Estimates from a network trained on simulations for known or invented materials (not simulated directly).

rhombohedral Hf2Te3 (R-3, No. 148), Te/Hf site exchange, charge: 0 | ML-r2SCAN+rVV10 | energy cost of swapping two nearby atoms: 5.62 eV